Surrogate-model predictions

surrogate r2SCAN+rVV10 run on LaCuO3(01-12) (R-3c) with a Nb(110) (Im-3m) overlayer finished: work of separation = 7.48 J/m²
surrogate r2SCAN+rVV10 run on P63/mmc Mg(10-11) on C2/m Ga2O3(100) (remark: this method failed a lab check: work of separation) finished: work of separation = 1.3 J/m²
surrogate r2SCAN+rVV10 run on Mo2C(101) (Pbcn) with an Ir3Si4(100) (Pnma) overlayer finished: work of separation = 4.53 J/m²
surrogate r2SCAN+rVV10 run on ScB2(10-11) (P6/mmm) with a Co(110) (Fm-3m) overlayer finished: work of separation = 3.31 J/m²
surrogate r2SCAN+rVV10 run on W5Si3(110) (I4/mcm) with a LaPb3(110) (Pm-3m) overlayer finished: work of separation = 2.37 J/m²
surrogate r2SCAN+rVV10 run on NbAs(001) (I4_1md) with an YCu5(0001) (P6/mmm) overlayer finished: work of separation = 3.42 J/m²
surrogate r2SCAN+rVV10 run on BaSiN2(010) (Cmce) with an Y3Ge4(001) (Cmcm) overlayer (remark: this method failed a lab check: work of separation) finished: work of separation = 0.53 J/m²
surrogate r2SCAN+rVV10 run on Sr2Ge(001) (Pnma) with a C(0001) (P6_3/mmc) overlayer (remark: this method failed a lab check: work of separation) finished: work of separation = 0.63 J/m²
surrogate r2SCAN+rVV10 run on GaF3(0001) (R-3c) with a ZrRh3(111) (Pm-3m) overlayer (remark: this method failed a lab check: work of separation) finished: work of separation = 2.17 J/m²
surrogate r2SCAN+rVV10 run on CeO2(111) (Fm-3m) with a Cr3C2(001) (Pnma) overlayer (remark: this method failed a lab check: work of separation) finished: work of separation = 2.79 J/m²
surrogate r2SCAN+rVV10 run on Pm-3m HoMg(110) on Fd-3m Si(110) (remark: this method failed a lab check: work of separation) finished: work of separation = 3.1 J/m²
surrogate r2SCAN+rVV10 run on NbPd3(001) (I4/mmm) with a CrB4(100) (Pnnm) overlayer finished: work of separation = 5.89 J/m²
surrogate r2SCAN+rVV10 run on Ru(0001) (P6_3/mmc) with an YRh2(110) (Fd-3m) overlayer finished: work of separation = 3.91 J/m²
surrogate r2SCAN+rVV10 run on AgScSe2(0001) (P-3m1) with a Cu2SnTe3(101) (Imm2) overlayer (remark: this method failed a lab check: work of separation) finished: work of separation = 1.01 J/m²
surrogate r2SCAN+rVV10 run on interface between Ru(0001) and YTaO4(010) (remark: this method failed a lab check: a work of adhesion's change between two substrates) finished: work of separation = 1 J/m²
surrogate r2SCAN+rVV10 run on LaSn3(111) (Pm-3m) with a Ti2GaN(0001) (P6_3/mmc) overlayer finished: work of separation = 3.24 J/m²
surrogate r2SCAN+rVV10 run on Li(110) (Im-3m) with an YPt2(110) (Fd-3m) overlayer finished: work of separation = 2.58 J/m²
surrogate r2SCAN+rVV10 run on RbTbSe2(11-20) (R-3m) with an AlNbO4(001) (C2/m) overlayer finished: work of separation = 0.56 J/m²
surrogate r2SCAN+rVV10 run on TiAl(101) on WO2(100) (tugarinovite structure) (remark: this method has passed no lab check, and failed one on pairs that react) finished: work of separation = 2.48 J/m²
surrogate r2SCAN+rVV10 run on CaCN2(01-12) (R-3m) with a RuO2(100) (P4_2/mnm) overlayer (remark: this method failed a lab check: work of separation) finished: work of separation = 0.87 J/m²
surrogate r2SCAN+rVV10 run on Ni(001) on ThO2(111) (fluorite structure) (remark: this method failed a lab check: a work of adhesion's change between two substrates) finished: work of separation = 1.56 J/m²
surrogate r2SCAN+rVV10 run on Ag2SO4(011) (Fddd) with a LiTl(110) (Pm-3m) overlayer (remark: this method failed a lab check: work of separation) finished: work of separation = 1.75 J/m²
surrogate r2SCAN+rVV10 run on R-3 ZnSnF6(01-12) on Cmmm CdUO4(010) finished: work of separation = 0.44 J/m²
surrogate r2SCAN+rVV10 run on SrNbO3(100) (Pnma) with a Co2FeAl(110) (Fm-3m) overlayer finished: work of separation = 2.79 J/m²
surrogate r2SCAN+rVV10 run on Ti(0001) on Mo2B(101) (CuAl2 structure) (remark: this method has passed no lab check, and failed one on pairs that react) finished: work of separation = 5.17 J/m²
surrogate r2SCAN+rVV10 run on Immm Ti3B4(001) on Cmc21 K2Se3(110) (remark: this method failed a lab check: work of separation) finished: work of separation = 2.28 J/m²
surrogate r2SCAN+rVV10 run on Cu2CdSiSe4(010) (Pmn2_1) with a Cs(110) (Im-3m) overlayer (remark: this method failed a lab check: work of separation) finished: work of separation = 0.62 J/m²
surrogate r2SCAN+rVV10 run on LaZn(111) (Pm-3m) with an Ag(100) (Fm-3m) overlayer finished: work of separation = 2.01 J/m²
surrogate r2SCAN+rVV10 run on Ir(111) on HfSi2(111) (C49 structure) (remark: this method has passed no lab check, and failed one on pairs that react) finished: work of separation = 4.54 J/m²
surrogate r2SCAN+rVV10 run on Pr2O2Te(103) (I4/mmm) with a TiTc(110) (Pm-3m) overlayer (remark: this method failed a lab check: work of separation) finished: work of separation = 1.95 J/m²
surrogate r2SCAN+rVV10 run on RbCl(100) (Fm-3m) with a Sr2Nb5O9(001) (P4/mmm) overlayer (remark: this method failed a lab check: work of separation) finished: work of separation = 0.5 J/m²
surrogate r2SCAN+rVV10 run on P63/mmc Ti2GaC(0001) on R-3m Sb2Te3(0001) (remark: this method failed a lab check: work of separation) finished: work of separation = 2.36 J/m²